Estimates, from a fitted model

For each compound: ML-estimated zero-frequency dielectric constant; ML-estimated formation energy [eV/atom]; ML-estimated band gap [eV]; ML-estimated total thermal conductivity [W/(m K)]
RuAg2Br6, 8.2 -0.45 1.32 0.64
Sr2FeGe2O7 (P-421m), 9.4 -2.44 2.86 2.06
K4IrO4, 8.8 -1.44 1.05 1.69
GaSbO3, 10.8 -1.83 3.49 5.3
CsMgF3, 7.2 -3.56 10.45 2.28
BaSr(SeO4)2, 9.5 -1.96 4.99 1.92
K3AsO3, 7.1 -1.82 4.28 1.34
Nd0.04Pr0.002Sm0.038Sr1.92MgGe2O7, 8.9 -2.75 5.35 2.03